Properties predicted by machine learning.

## P63/mmc YCuO2(11-20) on P21/c LaTaO4(001), fit 2
ML-r²SCAN+rVV10 with HSE06 band edges results
valence offset (film less substrate): 1.70 eV

## hexagonal V4CP2 (space group P-62m), point defect Va_C (q = 0), C-rich
ML-r2SCAN results
formation energy: 1.57 eV

## glassy Si0.63Al0.19Mg0.18O1.725
an ML model of a learned potential results
density: 2.40 g/cm³

## tetragonal Mg2TiO4 (space group P4122), point defect Nb_Ti
ML-r²SCAN with HSE06 band edges results
remark: further charges may be stable
transition level above valence band (+1/0): 4.26 eV

## tetragonal Ba2OTe(001) with an orthorhombic NiGe(001) overlayer
ML-r²SCAN+rVV10 with HSE06 band edges results
remark: this method failed a lab check
electron barrier: 0.75 eV

## WIr on amorphous ZrO2
ML-r2SCAN results
remark: a learned potential made the glass
unrelaxed work of separation: 3.00 J/m²

## monolayer ZrSe2 on Ga(010)
ML-r²SCAN+rVV10 with HSE06 band edges results
remark: this method failed a lab check
electron barrier: 0.27 eV

## orthorhombic SmGa(110) surface (space group Cmcm)
an ML model of the study of adsorption in HSE06 (starting from r²SCAN's structures) results
adsorption energy of H by HSE06: -0.60 eV

## tetragonal AlN (space group P42/mnm), point defect C_N
ML-r²SCAN with HSE06 band edges results
remark: further charges may be stable
transition level above valence band (+1/0): 0.82 eV

## Ba2ScInTe5 (space group Cmc21), In on Sc's site, in the growth that favours it most
ML-r²SCAN with HSE06 band edges results
remark: further charges may be stable
formation energy with Fermi level in mid gap: 0.21 eV

## Pt3Sn(111)–single-layer ZrSe2 interface
ML-r²SCAN+rVV10 results
unrelaxed work of separation: 0.99 J/m²

## melt-quenched amorphous B9Co89Fe2
ML-r2SCAN results
remark: a learned potential made the glass; the modulus is about 15% above a fully relaxed glass's
Young's modulus: 160 GPa

## Sc3Co4Zn (space group R-3m)
ML-r2SCAN results
formation energy: -0.21 eV/atom

## La2Zn7Ag6Pd (space group P4/mmm)
ML-r2SCAN results
formation energy: -0.25 eV/atom

## trigonal BaGeTeO6 (space group P312), point defect F_O, in the growth that favours it most
ML-r²SCAN with HSE06 band edges results
remark: further charges may be stable
formation energy with Fermi level in mid gap: 0.52 eV

## cubic Ta4Os2C (space group Fd-3m)
ML-r2SCAN results
formation energy: -0.47 eV/atom